Neural-network predictions (not first-principles results)

Formula; Method; Remark; Density [g/cm^3]
amorphous Ti54Se33Na13 oxide; ML-r2SCAN+rVV10; a learned potential made the glass; 3.91
a-Hf–Ca–O (32.2 at.% Hf, 1.7 at.% Ca and 66.1 at.% O); ML-r2SCAN+rVV10; a learned potential made the glass; 9.23